Q: What does ML-DFT-r2SCAN give for the zirconium cobalt palladium silicide ZrCoPdSi (space group Pmmm)?
A: The ρλ product along the best axis is 20 ×10⁻¹⁶ Ω m².

Q: What does ML-r²SCAN and r²SCAN+rVV10 give for Ba3Al2Cu4Sn2As8 (space group P4/mbm)?
A: The below-bandgap Fresnel reflectance is 0.33.

Q: What does ML-DFT-HSE06 give for MoPO4·H2O (space group C2/c)?
A: The predicted minimum direct band gap is 3.2 eV.

Task: estimate the ML-r²SCAN + SOC result for SrGeH6 (space group R-3m).
Answer: valence-band spin-splitting coefficient α 0.000 eV Å

Q: What does ML-DFT-r2SCAN give for silver gallate (space group Pmn2_1)?
A: The CB1–CB2 separation is 3.6 eV.

Q: What does ML-DFT-HSE06 give for ordered Ba0.25Sr0.75ZnAsF (space group I4/mcm)?
A: The index of refraction (n) is 2.6.

Q: What does ML-r²SCAN + SOC give for HfMgI3Cl3 (space group C2/m)?
A: The valence-band spin-splitting coefficient α is 0.000 eV Å.

Q: What does ML-DFT-r2SCAN give for the gadolinium titanium oxide Gd5Ti3O (space group I4/mcm)?
A: The speed of sound (transverse waves) is 2.1 km s⁻¹.